{"formula": "orthorhombic Na2ZnAlF7 (sodium zinc aluminum fluoride)", "sg": "#74", "xc": "ML-r²SCAN", "bulk modulus [GPa]": 73}
{"formula": "orthorhombic Dy-Rh-Ga compound Dy3Rh2Ga9", "sg": "#71", "xc": "ML-r²SCAN", "bulk modulus [GPa]": 106}
{"formula": "tetragonal Mn-Ga-Co-Rh compound Mn2GaCo3Rh", "sg": "#99", "xc": "ML-r²SCAN", "bulk modulus [GPa]": 184}
{"formula": "cubic LuCu6Ta7O22 (lutetium copper tantalum oxide)", "sg": "#221", "xc": "ML-r²SCAN+U", "bulk modulus [GPa]": 228}
{"formula": "orthorhombic Tb3ZrTe2 (terbium zirconium telluride)", "sg": "#71", "xc": "ML-r²SCAN", "bulk modulus [GPa]": 67}
{"formula": "MnRhTeO6", "sg": "P-31c", "xc": "ML-r²SCAN+U", "bulk modulus [GPa]": 131}
{"formula": "monoclinic Ga6CoSb2 (gallium cobalt antimonide)", "sg": "#10", "xc": "ML-r²SCAN", "bulk modulus [GPa]": 60}
{"formula": "triclinic As1 S2 Te1", "sg": "#1", "xc": "ML-r²SCAN+rVV10", "bulk modulus [GPa]": 10}